Machine-learning estimates, not calculations

monoclinic HfO2, Sc on Hf's site next to interstitial N / ML-HSE06 / stabilization energy of the pair in Sc_Hf(-1) + N_i(-1) → Sc_Hf–N_i(-2): -0.09 eV